Mg2MoPt9 (P4/mmm) was studied in ML-r²SCAN, where its compression modulus equals 228 GPa. tetragonal Tl2AgCaF6 (I4/mmm) was studied in ML-r²SCAN, where its hole effective mass mh* equals 4.7 m0.